Machine-learning estimates, not calculations

With estimated DFT-HSE06, we obtain for Cd_Si-Mnᵢ in beta-silicon nitride (remark: shallow levels aren't counted) a transition level above valence band (0/-1) of 3 eV.

With ML-predicted DFT-HSE06, we obtain for Hf_Si-N_O in sinoite (disilicon dinitride oxide) (remark: shallow levels aren't counted) a transition level above valence band (+2/0) of 0.64 eV.

Calculations on B_Al-Hf_Al in AlAs (aluminum arsenide) with ML-estimated DFT-HSE06 (remark: shallow levels aren't counted) yield a transition level above valence band (+1/0) of 1.89 eV.

Calculations on S_O-Sc_Zr in m-zirconium dioxide with surrogate DFT-HSE06 (remark: shallow levels aren't counted) yield a transition level above valence band (+3/+1) of 1.69 eV.

Calculations on N_Si-Sb_Si in 3C-silicon carbide [F4̄3m, no. 216] with ML-DFT-HSE06 (remark: shallow levels aren't counted) yield a transition level above valence band (+2/+1) of 1.49 eV.

With ML-DFT-HSE06, we obtain for Va_Si-Naᵢ in low quartz (silica) (remark: shallow levels aren't counted) a transition level above valence band (-1/-2) of 4.41 eV.

Calculations on Ti_Ga-Hᵢ in β-gallium(III) oxide [C2/m, no. 12] with surrogate DFT-HSE06 (remark: shallow levels aren't counted) yield a transition level above valence band (+2/+1) of 3.12 eV.

With estimated DFT-HSE06, we obtain for Li_Sn-Zr_Sn in tetragonal tin monoxide (remark: shallow levels aren't counted) a transition level above valence band (0/-1) of 0.12 eV.